Output of a DFT surrogate for possibly hypothetical materials (not calculations):

We ran ML-DFT-r2SCAN on AgHgPSe₄ in P-1 and found that its cohesive energy per atom with spin-orbit coupling (SOC) is 2.54 eV atom⁻¹.
We ran ML-DFT-r2SCAN on Rh₃InGeTe₂ in R-3m and found that its ε2 at 0.75 eV excluding the intraband (Drude) term is 31.0.
When Rb₂Na₃Br₅ in C2/m is calculated with ML-r²SCAN + spin-orbit coupling, the magnitude of the valence-band spin splitting is 0.00 meV.
We ran ML-r²SCAN + spin-orbit coupling on C₁₅H₁₁NO₄ in P-1 and found that its valence-band spin-splitting coefficient α is 0.0000 eV Å.